Learned estimates of DFT results for possibly hypothetical materials

[an ML model of the study of a defect (r2SCAN, against HSE06's band edges, with one trapped carrier's self-interaction removed)] Mg2Sn3O8 (P63mc), interstitial H (remark: further charges may be stable): defect formation enthalpy at mid-gap E_F under the growth conditions most favourable to the defect = -0.54 eV
[ML-r2SCAN+rVV10 with HSE06 band edges] ordered Mg0.4Cd0.6Se (I-4m2, #119), Ge atom occupying a Cd lattice site, in the growth regime where the defect forms most readily (remark: further charges may be stable): formation energy ΔE_f with the Fermi level at the center of the bandgap = 0.80 eV